ML-r2SCAN+rVV10 gives BeCdS2 (Pmn21) an effective mass (holes) of 0.78 m₀.
ML-r2SCAN gives F6PdSi (R-3) a me* of 26.2 m₀.